Machine-learning estimates, not calculations

Formula, Method, Remark, Work of separation W_sep [J/m²]
Pnma ZrGe(010) on Ibam Ba2ZnSb2(010), ML-r2SCAN+rVV10, this method failed a lab check: work of separation, 0.9
film of C15 YRh2(110) on cubic CdF2(110), ML-r2SCAN+rVV10, this method failed a lab check: work of separation, 2.58
Pmmn Cu3Al(100) on F-43m BeS(110), ML-r2SCAN+rVV10, this method failed a lab check: work of separation, 0.73
film of orthorhombic Sb2Se3(100) on rhombohedral NaInS2(10-14), ML-r2SCAN+rVV10, -, 0.29
film of cubic Ta3Al2C(100) on hexagonal MnSb(10-10), ML-r2SCAN+rVV10, -, 2.48
film of α-CdP2(010) on cubic Rb2PtCl6(100), ML-r2SCAN+rVV10, -, 0.52
film of cubic SrTl(110) on hexagonal InGaO3(11-20), ML-r2SCAN+rVV10, this method failed a lab check: work of separation, 2.02
film of hexagonal NbN(10-11) on tetragonal TiH2(101), ML-r2SCAN+rVV10, -, 3.1
film of C15 YNi2(100) on cubic Cu3NbS4(100), ML-r2SCAN+rVV10, this method failed a lab check: work of separation, 1.93
film of Ta(110) on NbB(010) (CrB type), ML-r2SCAN+rVV10, "this method has passed no lab check, and failed one on pairs that react", 4.76
Im-3m Fe(100) on Pnma SnS(100), ML-r2SCAN+rVV10, this method failed a lab check: work of separation, 1.67
film of bcc Mo(111) on hexagonal Hf(0001), ML-r2SCAN+rVV10, -, 4.39